Rough figures, taken from calculations and perturbed at random.

Density functional theory with approximate HSE06 puts the (2+/+) CTL above the VBM for the C_O–C_O complex in m-O₂Zr (remark: a level of C_O–C_O may be missing) at about 3.79 eV.
We report the approximate r2SCAN+rVV10 with HSE06 band edges valence band offset of Sc₄C₃ with respect to BaTiO₃ for a film of cubic Sc₄C₃(110) on tetragonal BaTiO₃(110) as 3.75 eV.
When Be on Al's site next to Ge on Al's site in wurtzite AlN (P63mc) is treated with approximate HSE06, the E_bind (neutral defects, positive means attraction) is about 5.47 eV.
In approximate r2SCAN, the (−/2−) CTL above the VBM associated with the P_C–As_C complex in diamond (C) (remark: As_C–P_C(-1) has rearranged away from the named sites; the host may rearrange around As_C–P_C(-1); As_C–P_C(-2) has rearranged away from the named sites; the host may rearrange around As_C–P_C(-2)) is about 4.8 eV.
Next is Mn_Ga or Mn_In at the In₀.₅Ga₀.₅P/GaAs(001) interface (areal density 1.56 × 10¹⁴ cm⁻²), where approximate r2SCAN puts the partitioning energy (bulk In₀.₅Ga₀.₅P minus bulk GaAs) at about -0.14 eV.
Q: What is the approximate HSE06 with spin–orbit coupling conduction band offset of Zn₀.₂₅Cd₀.₇₅S₀.₂₅Se₀.₇₅ with respect to Hg₀.₀₆₂₅Zn₀.₉₃₇₅Se₀.₈₁₂₅Te₀.₁₈₇₅ for the Hg₀.₀₆₂₅Zn₀.₉₃₇₅Se₀.₈₁₂₅Te₀.₁₈₇₅/Zn₀.₂₅Cd₀.₇₅S₀.₂₅Se₀.₇₅ heterojunction on InP(110)? A: about -0.1 eV.
The predicted metastable (2−/3−) CTL below the CBM for the Vac_Sr–Na_Sr complex in tetragonal O₃SrTi (remark: sensitive to the host's soft mode; the perfect host can distort, which the reference lacks), using approximate HSE06, is 3.3 eV.
